Machine-learning estimates, not calculations

With surrogate r2SCAN+rVV10, we obtain for Gd2BiO2(001) (I4/mmm) on a WS2(0001) (P6_3/mmc) substrate (remark: this method failed a lab check: work of separation) a work of separation of 1.86 J/m^2.
Calculations on PdSb2(111) (Pa-3) on a Mo(111) (Im-3m) substrate with surrogate r2SCAN+rVV10 yield a work of separation of 4.05 J/m^2.
With surrogate r2SCAN+rVV10, we obtain for GaGeTe(0001) (R-3m) on a CaO(100) (Fm-3m) substrate a work of separation of 0.33 J/m^2.
Calculations on AcCl3(10-10) (P6_3/m) on a BaHCl(001) (P4/nmm) substrate with surrogate r2SCAN+rVV10 yield a work of separation of 0.27 J/m^2.
Calculations on Ge2ON2(110) (Cmc2_1) on a HfO2(011) (Pbca) substrate with surrogate r2SCAN+rVV10 yield a work of separation of 2.36 J/m^2.
Calculations on TiB2(10-12) (P6/mmm) on an YF3(010) (Pnma) substrate with surrogate r2SCAN+rVV10 (remark: this method failed a lab check: work of separation) yield a work of separation of 0.85 J/m^2.
With surrogate r2SCAN+rVV10, we obtain for Pt(100) (Fm-3m) on a BaMoO3(111) (Pm-3m) substrate a work of separation of 4.13 J/m^2.
With surrogate r2SCAN+rVV10, we obtain for In(110) (I4/mmm) on a SrMoO4(001) (I4_1/a) substrate (remark: this method failed a lab check: work of separation) a work of separation of 0.36 J/m^2.
Calculations on P4/mmm FeNi(101) on P6/mmm TiB2(10-11) with surrogate r2SCAN+rVV10 yield a work of separation of 4.5 J/m^2.
Calculations on RuB2(001) (Pmmn) on a NbPd3(112) (I4/mmm) substrate with surrogate r2SCAN+rVV10 yield a work of separation of 4.14 J/m^2.
With surrogate r2SCAN+rVV10, we obtain for P-4m2 CdZnTe2(112) [zincblende (110)] on Fm-3m NaI(110) a work of separation of 0.48 J/m^2.
With surrogate r2SCAN+rVV10, we obtain for Co2Si(001) (Pnma) on a MgI2(0001) (P-3m1) substrate (remark: this method failed a lab check: work of separation) a work of separation of 0.38 J/m^2.